Surrogate-model predictions:

## In₀.₀₆₂₅Ga₀.₉₃₇₅As₀.₆₂₅Sb₀.₃₇₅/InSb (substrate: InAs(001))
ML-HSE06+SOC results
estimated band gap E_g of In₀.₀₆₂₅Ga₀.₉₃₇₅As₀.₆₂₅Sb₀.₃₇₅: 0.259 eV

## In0.4375Ga0.5625As/ZnSe0.375Te0.625 on In0.5Al0.5As(001)
ML-HSE06+SOC results
estimated band gap E_g of In₀.₄₃₇₅Ga₀.₅₆₂₅As: 0.64 eV

## Hg0.5625Mg0.4375Te/CdSe0.0625Te0.9375 on Zn0.375Cd0.625Te(001)
ML-HSE06+SOC results
estimated band gap E_g of Hg₀.₅₆₂₅Mg₀.₄₃₇₅Te: 0.98 eV

## AlP/Al₀.₆₂₅Ga₀.₃₇₅As₀.₅Sb₀.₅ (substrate: GaAs(001))
ML-HSE06+SOC results
estimated band gap E_g of AlP: 1.90 eV

## InGaSb (50% In)/In₀.₃₇₅Al₀.₆₂₅As₀.₆₈₇₅Sb₀.₃₁₂₅ (substrate: InP(001))
ML-HSE06+SOC results
estimated band gap E_g of In₀.₅Ga₀.₅Sb: 0.294 eV

## In₀.₅Al₀.₁₈₇₅Ga₀.₃₁₂₅As/InAlAs (43.75% In) (substrate: GaAs₀.₂₅Sb₀.₇₅(110))
ML-HSE06+SOC results
estimated band gap E_g of In₀.₅Al₀.₁₈₇₅Ga₀.₃₁₂₅As: 0.64 eV

## In0.5Ga0.5As/In0.375Ga0.625As0.9375P0.0625 on GaAs(001)
ML-HSE06+SOC results
estimated band gap E_g of In₀.₅Ga₀.₅As: 0.78 eV

## SiGe (34.375% Ge)/Ge (substrate: Si(001))
ML-HSE06+SOC results
estimated band gap E_g of Si₀.₆₅₆₂₅Ge₀.₃₄₃₇₅: 0.87 eV

## InP/GaAs0.375Sb0.625 on GaAs(001)
ML-HSE06+SOC results
estimated band gap E_g of InP: 1.41 eV

## In0.3125Ga0.6875As0.4375Sb0.5625/In0.875Ga0.125As0.0625P0.9375 on InAs(001)
ML-HSE06+SOC results
estimated band gap E_g of In₀.₃₁₂₅Ga₀.₆₈₇₅As₀.₄₃₇₅Sb₀.₅₆₂₅: 0.301 eV

## In0.4375Ga0.5625Sb/Al0.9375Ga0.0625Sb on In0.75Ga0.25As(001)
ML-HSE06+SOC results
estimated band gap E_g of In₀.₄₃₇₅Ga₀.₅₆₂₅Sb: 0.340 eV

## GaAs/AlAsP (75% P) (substrate: InP(001))
ML-HSE06+SOC results
estimated band gap E_g of GaAs: 0.67 eV

## InAs0.9375Sb0.0625/AlAs on InAs(110)
ML-HSE06+SOC results
estimated band gap E_g of InAs₀.₉₃₇₅Sb₀.₀₆₂₅: 0.206 eV

## InAs/InP0.5625Sb0.4375 on InAs(110)
ML-HSE06+SOC results
estimated band gap E_g of InAs: 0.290 eV

## GaAsP (6.25% P)/AlAsSb (50% Sb) (substrate: In₀.₆₂₅Al₀.₃₇₅As(001))
ML-HSE06+SOC results
estimated band gap E_g of GaAs₀.₉₃₇₅P₀.₀₆₂₅: 0.544 eV

## GaAsSb (43.75% Sb)/In₀.₁₂₅Al₀.₄₃₇₅Ga₀.₄₃₇₅As (substrate: GaAs(001))
ML-HSE06+SOC results
estimated band gap E_g of GaAs₀.₅₆₂₅Sb₀.₄₃₇₅: 0.86 eV

## In0.0625Al0.9375As0.6875P0.3125/Al0.875Ga0.125As on GaAs(001)
ML-HSE06+SOC results
estimated band gap E_g of In₀.₀₆₂₅Al₀.₉₃₇₅As₀.₆₈₇₅P₀.₃₁₂₅: 1.97 eV

## AlSb/In₀.₁₈₇₅Al₀.₈₁₂₅As₀.₃₇₅Sb₀.₆₂₅ (substrate: InAs₀.₈₁₂₅Sb₀.₁₈₇₅(110))
ML-HSE06+SOC results
estimated band gap E_g of AlSb: 1.51 eV

## Al₀.₆₂₅Ga₀.₃₇₅As₀.₅Sb₀.₅/Al₀.₃₇₅Ga₀.₆₂₅As₀.₀₆₂₅Sb₀.₉₃₇₅ (substrate: GaSb(001))
ML-HSE06+SOC results
estimated band gap E_g of Al₀.₆₂₅Ga₀.₃₇₅As₀.₅Sb₀.₅: 1.10 eV

## In₀.₂₅Ga₀.₇₅As₀.₆₈₇₅Sb₀.₃₁₂₅/Hg₀.₂₅Cd₀.₅₆₂₅Mg₀.₁₈₇₅Se (substrate: InP(001))
ML-HSE06+SOC results
estimated band gap E_g of In₀.₂₅Ga₀.₇₅As₀.₆₈₇₅Sb₀.₃₁₂₅: 0.530 eV

## Al₀.₃₁₂₅Ga₀.₆₈₇₅As₀.₈₁₂₅P₀.₁₈₇₅/Ge (substrate: Si₀.₂₅Ge₀.₇₅(001))
ML-HSE06+SOC results
estimated band gap E_g of Al₀.₃₁₂₅Ga₀.₆₈₇₅As₀.₈₁₂₅P₀.₁₈₇₅: 1.81 eV

## AlAsP (56.25% P)/Si (substrate: Si(110))
ML-HSE06+SOC results
estimated band gap E_g of AlAs₀.₄₃₇₅P₀.₅₆₂₅: 1.59 eV

## AlGaN (87.5% Al)/Mg₀.₃₇₅Cd₀.₁₂₅Zn₀.₅O (substrate: GaN(0001))
ML-HSE06+SOC results
estimated band gap E_g of Al₀.₈₇₅Ga₀.₁₂₅N: 4.59 eV

## Ge/HgZnSe (6.25% Hg) (substrate: Ge(110))
ML-HSE06+SOC results
estimated band gap E_g of Ge: 0.71 eV